Estimates, from a fitted model

ML-estimated characteristic Debye temperature [kelvin]:
Mn0.94Ni2.06P | 348
Fe₀.₈₃Ni₀.₁₇ | 425
Te₀.₉₅Se₀.₀₅ | 152
ZrNb₂Ge₄ | 409
LuO | 349
Sc₃PdC₄ | 610
Ce₆Ni₇Mn₄ | 200
GdZn₃ | 272
Ce₃Zr₄Ag₃ | 171
Fe₃Ge₂P₄ | 550
MnH₂ | 528
V₂P | 570
Zr2Mn6As6S7 | 316
SrCoGe | 248
MnZnSi (Pnma) | 432
SiCo2W | 374